Within ML-DFT (r2SCAN), Ba2Cu4AuSn3 (P-4m2, tetragonal) is found to have an unscreened plasma energy of the conduction electrons of 3.98 eV.
Ca4Ge3Sb3Pd4 (P-31m, trigonal) was studied in ML-DFT (r2SCAN), where its width of the hyperbolic frequency range equals 0.089 eV.
Within ML-DFT (r2SCAN), AgCa2InS4 (Cm) is found to have a binding energy of the electron polaron of 36 meV.
La2IrPdAs2O2 (P-4m2, tetragonal) was studied in ML-DFT (r2SCAN), where its vibrational free energy at 100 K equals 28.9 meV per atom.